Surrogate-model predictions for materials that may not exist.

Compound; Symmetry; Method; Electronic permittivity
BaNaAlF6; P312; ML-hybrid DFT (HSE06); 1.89